Machine-learning estimates, not calculations

estimated r²SCAN+rVV10 predicts that cubic Fe(110) on tetragonal Hf₂Si(101) has a work of separation per unit area of 3.57 J/m2.